A fitted model's guesses for materials that may not exist (not first-principles results):

According to ML-r²SCAN+rVV10, monoclinic ReCs2I6 [P2_1/c, No. 14] (at 300 K) has a monoisotopic lattice thermal conductivity of 0.285 W/(m K).